Estimated by a model fitted to DFT

1. indium phosphide (InP), In antisite on the P site paired with a Hf substitutional on In: ML-HSE06 (remark: shallow levels aren't counted) (1+/0) donor level below the conduction band 0.75 eV
2. silicon (Si), vanadium interstitial paired with a substitutional N atom: estimated HSE06 association energy for (N_Si–vanadium_i)^{×} formed from N_Si′ + vanadium_i^{•} (positive = bound) 2.27 eV
3. wurtzite beryllium oxide (P63mc), interstitial N diffusion, +3 charge state: estimated r²SCAN migration barrier 2.31 eV
4. IGZO (InGaZnO4) (P2/m), O vacancy paired with a Sc substitutional on In, an ordered alloy: estimated HSE06 association energy for neutral defects (positive = bound) -0.22 eV
5. carbon (C) (Fd-3m), K interstitial paired with a substitutional Au atom: ML-predicted HSE06 (remark: shallow levels aren't counted) (1-/2-) double acceptor level above the valence band 4.17 eV
6. ZrSiO4 (I41/amd), P on Si's site next to interstitial Cr: estimated HSE06 association energy for (P_Si–Cr_i)^{×} formed from P_Si^{•} + Cr_i′ (positive = bound) 1.29 eV
7. HfSiO4 (I41/amd), Ba on Hf's site next to interstitial Mn: ML-predicted HSE06 association energy for (Ba_Hf–Mn_i)^{×} formed from Ba_Hf′′ + Mn_i^{••} (positive = bound) 2.32 eV
8. 2H-tungsten diselenide, Ta substitutional on W paired with a C substitutional on W: ML-HSE06 (remark: shallow levels aren't counted) (1-/2-) double acceptor level above the valence band 1.04 eV
9. α-alumina (R-3c), Al vacancy paired with a Fe substitutional on Al: surrogate HSE06 (remark: shallow levels aren't counted) (3+/2+) triple donor level above the valence band 0.09 eV
10. rhombohedral lanthanum aluminate (R-3c), interstitial Pd diffusion, +2 charge state: surrogate HSE06 migration barrier 2.24 eV
11. cubic boron nitride, Cu substitutional on B paired with an As substitutional on B: ML-predicted HSE06 (remark: shallow levels aren't counted) (0/1-) acceptor level above the valence band 4.86 eV
12. monoclinic zirconia, Cl interstitial paired with a La substitutional on Zr: ML-predicted HSE06 association energy for (La_Zr–Cl_i)^{••} formed from La_Zr^{×} + Cl_i^{••} (positive = bound) 1.01 eV
13. 2H-molybdenum disulfide (P63/mmc), Co interstitial paired with a F substitutional on S: surrogate HSE06 (remark: shallow levels aren't counted) (2+/1+) double donor level above the valence band 0.1 eV
14. 4H-silicon carbide (P63mc), interstitial Cd diffusion, neutral: ML-estimated r²SCAN migration barrier 1.04 eV
15. β-Si3N4 (P63/m), Hf on Si's site next to Sr on Si's site: estimated HSE06 association energy for Fermi level at the conduction band minimum (positive = bound) -1.45 eV
16. β-gallium oxide (C2/m), Zn substitutional on Ga paired with a Sc substitutional on Ga: ML-HSE06 association energy for (Sc_Ga–Zn_Ga)′ formed from Sc_Ga^{×} + Zn_Ga′ (positive = bound) 0.06 eV
17. tetragonal strontium titanate (I4/mcm), interstitial Si diffusion, +2 charge state: estimated HSE06 migration barrier 1.27 eV
18. zinc-blende ZnSe (F-43m), F on Se's site next to F on Se's site: ML-estimated HSE06 association energy for Fermi level at the valence band maximum (positive = bound) 0.08 eV
19. HfO2 (Pca21), Sr on Hf's site next to W on Hf's site: estimated HSE06 association energy for (Sr_Hf–W_Hf)′ formed from Sr_Hf′′ + W_Hf^{•} (positive = bound) 0.63 eV
20. zinc-blende SiGe (F-43m), Ge vacancy paired with an Ag substitutional on Si, an ordered alloy: surrogate HSE06 association energy for (Ag_Si–V_Ge)′ formed from Ag_Si′ + V_Ge^{×} (positive = bound) 2.4 eV
21. CdTe (F-43m), N migration by the interstitial mechanism, zinc-blende, charge 0: ML-predicted r²SCAN migration barrier 0.82 eV
22. zinc oxide (ZnO), Mn substitutional on Zn paired with a C substitutional on Zn: ML-HSE06 association energy for neutral defects (positive = bound) 0.49 eV
23. wurtzite GaN (P63mc), Ge on Ga's site next to interstitial Fe: surrogate HSE06 association energy for (Ge_Ga–Fe_i)^{•••} formed from Ge_Ga^{•} + Fe_i^{••} (positive = bound) -1.07 eV
24. α-calcium fluoride, K interstitial paired with a Na substitutional on Ca: estimated HSE06 association energy for (Na_Ca–K_i)^{×} formed from Na_Ca′ + K_i^{•} (positive = bound) 0.89 eV
25. A-type lanthanum oxide, Se substitutional on O paired with a F substitutional on O: estimated HSE06 association energy for (F_O–Se_O)′ formed from F_O′ + Se_O^{×} (positive = bound) 0.62 eV
26. ceria (CeO2) (Fm-3m), C interstitial paired with a Be substitutional on Ce: surrogate HSE06 association energy for Fermi level in the middle of the gap (positive = bound) 3.54 eV
27. α-quartz silica (P3221), H interstitial paired with a Cu interstitial: surrogate HSE06 association energy for Fermi level in the middle of the gap (positive = bound) -0.15 eV
28. rutile germanium dioxide, Mg substitutional on Ge paired with a Hf substitutional on Ge: estimated HSE06 association energy for (Hf_Ge–Mg_Ge)^{×} formed from Hf_Ge^{×} + Mg_Ge^{×} (positive = bound) 0.39 eV
29. gallium phosphide (GaP), S substitutional on P paired with an As substitutional on Ga: ML-HSE06 (remark: shallow levels aren't counted) (2+/1+) double donor level above the valence band 0.1 eV
30. gallium antimonide (GaSb), Ga-vacancy-assisted migration of Ga-site B, -1 charge state: ML-r²SCAN migration barrier 2.06 eV
31. aluminum nitride (AlN), Zr substitutional on Al paired with a Cl substitutional on N: estimated HSE06 (remark: shallow levels aren't counted) (0/1-) acceptor level above the valence band 5.32 eV
32. ordered ferroelectric HZO (Pc), interstitial Cu diffusion, +2 charge state: ML-estimated r²SCAN migration barrier 1.71 eV